cubic ordered GaAs0.875P0.125 (space group #216), migration of the gallium vacancy, ion charge: 3, path: the easiest by ML-r2SCAN+rVV10 on a learned potential's paths -> E_mig 2.07 eV
tetragonal BiIn3Te2 (space group #139) by ML-r2SCAN meta-GGA -> bulk modulus B0 46.3 GPa
Ba0.5Sr0.5Ti0.5Ge0.5O3–SrSnO3 heterointerface, coherently strained to (001)-oriented Ba0.5Sr0.5Zr0.25Ge0.75O3 by an ML model of a dielectric-dependent hybrid+SOC (remark: this method failed a lab check) -> valence band offset Ev(Ba0.5Sr0.5Ti0.5Ge0.5O3) − Ev(SrSnO3) 0.92 eV
triclinic C5H6O4 (space group #2) by ML-r2SCAN+rVV10 -> bulk modulus B0 17.2 GPa
rhombohedral Y4Al3Zn2Pt3 (space group #166) by ML-r2SCAN meta-GGA -> intrinsic resistivity at 300 K 50 μΩ·cm
Mg5ScInGa9Cu4 (space group P4/mmm) by ML-r2SCAN meta-GGA -> plasma energy ħω_p 6.35 eV
AlAs–Si0.125Ge0.84375Sn0.03125 heterointerface, coherently strained to (001)-oriented In0.125Al0.875As by ML-HSE06+SOC (remark: this method failed a lab check) -> conduction band offset Ec(Si0.125Ge0.84375Sn0.03125) − Ec(AlAs) -0.07 eV
trigonal Sr3P2 (space group #164) by ML-r2SCAN+rVV10 -> bulk modulus B0 36.8 GPa
cubic Ga3MoO6 (space group #206), antimony-on-molybdenum substitution by ML-r2SCAN+rVV10 with HSE06 band edges (remark: further charges may be stable) -> charge-state transition level (0/1+) referenced to the VBM 2.28 eV
Mo2S3 deposited on In2AsP(001) by ML-r2SCAN meta-GGA -> interfacial energy per unit area (γ_int) 0.49 J/m2
orthorhombic Ru5Ca7Sn11 (space group #63) by ML-r2SCAN meta-GGA -> formation energy per atom -0.50 eV per atom
rhombohedral Bi2MgVO6 (space group #146) by ML-r2SCAN meta-GGA -> effective mass (holes) 6.7 m₀
tetragonal NaLiZn2As2 (space group #122), tin-on-sodium substitution by ML-HSE06 hybrid DFT (remark: further charges may be stable) -> acceptor ionization energy (1-/0) 1.11 eV
monoclinic Sr2AlNbO6 (space group #14) by ML-r2SCAN meta-GGA -> static k value 26.5
Ca3Rh(GeN)3 (space group P63/m) by ML-G0W0 with spin-orbit coupling -> predicted electronic band gap 1.05 eV
monoclinic Ca3AlN3 (space group #14), magnesium-on-aluminum substitution, in the growth that favours it most by ML-r2SCAN with HSE06 band edges (remark: further charges may be stable) -> defect formation energy with EF halfway between the VBM and CBM 0.46 eV